Estimated by a model fitted to DFT

Si, Mg_Si–Ga_Si | ML-estimated HSE06 hybrid DFT | binding energy for Ga_Si′ + Mg_Si• ⇌ (Ga_Si–Mg_Si)× (isolated defects minus complex): 1.26 eV
monoclinic HfO2, Na_i–H_i | estimated HSE06 hybrid DFT (remark: shallow levels aren't counted) | (2+/0) transition level above the valence band: 3.74 eV
AlN, Si_Al–N_Al | ML-HSE06 hybrid DFT | binding energy for N_Al• + Si_Al• ⇌ (N_Al–Si_Al)•• (isolated defects minus complex): -0.08 eV
HfZrO4 (space group Pc), W_Zr–Ca_Zr, ordered alloy structure | ML-estimated HSE06 hybrid DFT | binding energy for Ca_Zr′′ + W_Zr′ ⇌ (Ca_Zr–W_Zr)′′′ (isolated defects minus complex): -0.2 eV
LaAlO3 (space group R-3c), Y migration by the interstitial mechanism, rhombohedral, charge +3 | ML-predicted r2SCAN meta-GGA | migration barrier: 2.1 eV
GaAs, V_Ga–Na_Ga | ML-predicted HSE06 hybrid DFT (remark: shallow levels aren't counted) | (2-/3-) triple acceptor level above the valence band: 0.92 eV
2H-WSe2, Nb_W–As_W | ML-predicted HSE06 hybrid DFT | binding energy for As_W• + Nb_W′ ⇌ (As_W–Nb_W)× (isolated defects minus complex): 0.38 eV
YF3 (space group Pnma), Ca migration by the interstitial mechanism, orthorhombic, charge +2 | surrogate r2SCAN meta-GGA | migration barrier: 1.58 eV
4H-SiC (space group P63mc), B on C's site next to Mg on Si's site | estimated HSE06 hybrid DFT | binding energy for B_C× + Mg_Si• ⇌ (B_C–Mg_Si)• (isolated defects minus complex): 1.51 eV
theta-Al2O3 (space group C2/m), vacancy of O next to interstitial C | surrogate HSE06 hybrid DFT (remark: shallow levels aren't counted) | (3+/2+) triple donor level above the valence band: 0.99 eV
Ge, diffusion of Ge-site Ta via Ge vacancies, charge state +2 | ML-predicted r2SCAN meta-GGA | migration barrier: 1.66 eV
zinc-blende CdTe (space group F-43m), Ag on Cd's site next to O on Te's site | surrogate HSE06 hybrid DFT | binding energy for E_F at midgap (isolated defects minus complex): 0.2 eV